# Machine-learning estimates for real and hypothetical materials (not first-principles results)

We ran an ML model of the study of a defect (r²SCAN+rVV10, against HSE06's band edges, with one trapped carrier's self-interaction removed) on silicon incorporated on the boron sublattice (SiB) in BN [P6₃/mmc, hexagonal] (remark: further charges may be stable) and found that its mid-gap defect formation energy in the most favourable chemical-potential limit is 2.95 eV.
We ran ML-r²SCAN with HSE06 band edges on chlorine incorporated on the sulfur sublattice (ClS) in Zn₃Se₂S [Cc, monoclinic] (in the growth that favours it most) (remark: further charges may be stable) and found that its ΔH_f (E_F = E_VBM + E_g/2) is 0.20 eV.
We ran ML-r²SCAN with HSE06 band edges on WP₂/c-BN(001) (remark: this method failed a lab check) and found that its electron injection barrier is 3.12 eV.
We ran ML-r²SCAN+rVV10 on amorphous germanium-antimony-selenium-sulfur (17 at.% Ge, 24 at.% Sb, 52 at.% Se and 7 at.% S) (remark: a learned potential made the glass) and found that its mass density ρ_m is 4.75 g/cm3.
We ran ML-r²SCAN+U on a MoTiInO₆(100) slab [P4₂nm, tetragonal] (from the bulk band edges) and found that its ionization potential (IP) is 7.09 eV.
When Bi₂BaO₄ [R-3m, rhombohedral] is calculated with ML-HSE06+D3, the high-frequency dielectric constant is 4.21.
When RbAgScCl5 [C2/c] is calculated with ML-r²SCAN+rVV10, the modulus of rigidity is 8.0 GPa.
When the IrSc/amorphous SiO₂ interface is calculated with ML-r²SCAN (remark: a learned potential made the glass; this method failed a lab check), the gate electrode EWF is 3.50 eV.
When a Pb(111)/Sc₂Si₂O₇(110) stack is calculated with ML-r²SCAN+rVV10 (remark: this method failed a lab check), the interface separation energy is 0.35 J/m2.
When Sn₂In₂GeB₆O₁₄ [P1, triclinic] (at 300 K) is calculated with ML-r²SCAN, the phonon thermal conductivity of the isotopically pure crystal is 1.83 W/(m K).
We ran ML-r²SCAN+rVV10 on a Fe(110)/Mo₂N(001) stack (remark: this method failed a lab check) and found that its interface separation energy is 3.91 J/m2.
We ran ML-r²SCAN+rVV10 with HSE06 band edges on a TiAl(101)/Y₂SiO₅(−111) stack and found that its electron injection barrier is 2.18 eV.
When Si and Se on each other's sites in Nd2SiO4Se [Pbcm] (charge: 0) is calculated with ML-r²SCAN, the site-exchange energy for two neighboring atoms is 9.88 eV.
We ran ML-r²SCAN+rVV10 on W(110) [Im-3m] on an AlInN₂(010) [Pmc2₁] [wurtzite (10-10)] substrate, fit 3 (remark: this method failed a lab check) and found that its work of separation per unit area is 3.18 J/m2.
When a CuPd(110)/Li₃PO₄(010) stack is calculated with ML-r²SCAN+rVV10 with HSE06 band edges, the electron injection barrier is 4.63 eV.
When Ca/InGaP₂(001) is calculated with ML-r²SCAN, the interface energy per unit area is -3.18 J/m2.